Machine-learning estimates, not calculations

| Crystal | Space group | System | Theory | Remark | Result |
|---|---|---|---|---|---|
| cubic InP | F-43m | sodium atom occupying an indium site paired with titanium at an indium site | surrogate HSE06 | - | binding energy (attraction positive) for Na_In(-2) + Ti_In(+1) → Na_In–Ti_In(-1) 0.73 eV |
| rock-salt MgO | - | P on the O site paired with a Fe_i interstitial | ML-predicted HSE06 | shallow levels aren't counted | transition level above valence band (+5/+4) 0.37 eV |
| 4H-SiC | - | complex of the La_C substitutional defect and As substituting for Si at nearest-neighbour separation | ML-HSE06 | - | fixed-charge binding energy (q = +3) -0.11 eV |
| GaSb-I | - | Sr_Ga substitutional defect and Zn on the Ga sublattice side by side | ML-predicted HSE06 | - | binding energy for all-neutral constituents 0.07 eV |
| wurtzite ZnO | - | Al_Zn-O_Zn complex | ML-predicted HSE06 | - | neutral-state association energy 1.32 eV |
| α-Al2O3 | - | Mg on Al's site next to interstitial Li | ML-estimated HSE06 | - | binding energy evaluated at the conduction band's bottom -0.08 eV |
| HfO2 | Pca21 | nearest-neighbor pair of an extra, interstitial Na atom and W at a Hf site | surrogate HSE06 | shallow levels aren't counted | CBM-referenced depth of ε(+1/0) 1.51 eV |
| ZnSe | - | W(i)^+2, zinc-blende | surrogate HSE06 | - | energy barrier for diffusion (excluding formation) 0.94 eV |
| silicon | - | complex of one Se atom in place of a host Si atom and an interstitial Na atom at nearest-neighbour separation | ML-predicted HSE06 | - | pair binding energy for a Fermi level at mid-gap 0.15 eV |
| Hf0.5Zr0.5O2 in hafnia's polar orthorhombic form, with Hf and Zr in alternate (001) planes | - | nearest-neighbour configuration of a single Li atom replacing Zr and the F_i defect | ML-HSE06 | - | energy released by the reaction Li_Zr(0) + F_i(0) → Li_Zr–F_i(0) 1.76 eV |
| low quartz (SiO2) | - | B on Si's site next to P on O's site | ML-HSE06 | - | complex binding energy for total charge +1 3.66 eV |
| ZrSiO4 | I41/amd | nearest-neighbour configuration of Te substituting for O and I at a site normally held by O | ML-HSE06 | - | binding energy (positive if they attract) (between neutral defects) 0.68 eV |
| monoclinic ZrO2 | P21/c | Al_Zr-Si_Zr complex | ML-estimated HSE06 | shallow levels aren't counted | transition level below conduction band (+1/0) 4.43 eV |
| tungstenite (WS2) | P63/mmc | extra N atom between lattice sites next to a single O interstitial | ML-HSE06 | - | association energy for N_i(+1) + O_i(0) → N_i–O_i(+1) 0.95 eV |
| hafnon, HfSiO4 | - | W in place of one Si atom beside Sn at a Hf site | ML-predicted HSE06 | - | binding energy, neutral complex from neutral partners 0.32 eV |
| bixbyite In2O3 | Ia-3 | interstitial Co next to interstitial H | ML-HSE06 | - | binding energy (positive if they attract) (between neutral defects) -0.18 eV |
| Si2N2O | Cmc21 | Sn migration by the interstitial mechanism, orthorhombic, charge +2 | estimated HSE06 | - | diffusion barrier 0.86 eV |
| beta-Si3N4 | P63/m | C_Si-Cr_i pair | ML-estimated HSE06 | - | charge-conserving binding energy for C_Si(0) + Cr_i(+1) → C_Si–Cr_i(+1) 1.64 eV |
| wurtzite GaN | - | interstitial C atom and a single Ta atom replacing Ga on neighbouring sites | ML-predicted HSE06 | shallow levels aren't counted | location of ε(+1/0) above the valence band edge 2.43 eV |
| wurtzite AlN | - | O-on-N substitution adjacent to a single B atom replacing Al | ML-estimated HSE06 | shallow levels aren't counted | CBM-referenced depth of ε(+1/-1) 0.55 eV |
| bixbyite Y2O3 | - | Mo on Y's site next to S on O's site | ML-predicted HSE06 | shallow levels aren't counted | ε(-1/-2) above the valence band maximum 5.31 eV |
| LaAlO3 | - | Au atom at an interstitial site in the +1 charge state, rhombohedral | estimated HSE06 | - | rate-limiting migration barrier 1.2 eV |
| cubic diamond (C) | - | Sb occupying one C site immediately neighbouring the H_i defect | ML-predicted HSE06 | - | neutral binding energy 2.54 eV |
| quartz-type GeO2 | - | Co_i, q = +1 | surrogate r2SCAN | - | migration energy 0.31 eV |
| rutile TiO2 | - | N on O's site next to Ta on Ti's site | surrogate HSE06 | shallow levels aren't counted | energy of the +6/0 transition above the valence band top 1.49 eV |
| cubic BN | - | F on N's site next to Si on B's site | ML-predicted HSE06 | shallow levels aren't counted | +1/0 charge-state transition energy above the VBM 4.33 eV |
| cassiterite (SnO2) | - | O interstitial and Cl on the O sublattice on neighbouring sites | ML-estimated HSE06 | - | binding energy (positive if they attract) (Cl_O(+1) + O_i(+2) → Cl_O–O_i(+3)) -0.59 eV |
| In0.5Ga0.5As, with In and Ga in alternate (001) planes (the real alloy is mostly random) | - | Si_As substitution next to a N_i interstitial | surrogate HSE06 | - | pair binding energy (Si_As(-1) + N_i(+1) → Si_As–N_i(0)) 0.98 eV |
| cubic Sc2O3 | Ia-3 | complex of S at a site normally held by O and N at a site normally held by O at nearest-neighbour separation | ML-estimated HSE06 | shallow levels aren't counted | position of the +5/+3 level above the VBM 1.08 eV |
| beta-Ga2O3 | C2/m | substitutional selenium on the oxygen sublattice beside hafnium at a gallium site | ML-HSE06 | - | stabilization energy of the pair in Hf_Ga(+1) + Se_O(+2) → Hf_Ga–Se_O(+3) -0.99 eV |
| CdTe | F-43m | interstitial Pt atoms in charge state +2, zinc-blende | ML-HSE06 | - | migration barrier 0.86 eV |
| diamond-cubic Ge | - | Be_i interstitial beside Mo at a Ge site | surrogate HSE06 | shallow levels aren't counted | position of the +2/+1 level above the VBM 0.32 eV |